Estimates for ideal, clean interfaces

ZnSb(010) (Pbca) with a Cs$_{2}$O(10-14) (R-3m) overlayer by surrogate r²SCAN+rVV10 → separation work 0.43 J m⁻²
PdGa(100) (P2$_{1}$3) with a TaAs$_{2}$(10-1) (C2/m) overlayer by surrogate r²SCAN+rVV10 → separation work 1.47 J m⁻²
Fe$_{2}$O$_{3}$(0001) (R-3c) with a B(10-11) (R-3m) overlayer by surrogate r²SCAN+rVV10 → separation work 3.73 J m⁻²
P-3m1 TiSe2(0001) on Fm-3m YP(100) by surrogate r²SCAN+rVV10 → separation work 0.66 J m⁻²
Co$_{2}$Si(101) (Pnma) with a Cu(111) (Fm-3m) overlayer by surrogate r²SCAN+rVV10 → separation work 3.75 J m⁻²
Fm-3m Ca(110) on P63/mmc YCuO2(11-20) by surrogate r²SCAN+rVV10 (remark: this method failed a lab check: work of separation) → separation work 1.25 J m⁻²
LaH$_{2}$(111) (Fm-3m) with a Ti(0001) (P6$_{3}$/mmc) overlayer by surrogate r²SCAN+rVV10 → separation work 2.31 J m⁻²
GeTe(100) (Fm-3m) with a TaGe$_{2}$(0001) (P6$_{2}$22) overlayer by surrogate r²SCAN+rVV10 (remark: this method failed a lab check: work of separation) → separation work 1.4 J m⁻²